1. Ba2NiP2 in No. 12: ML-r²SCAN+rVV10 predicted energy gap 0.00 eV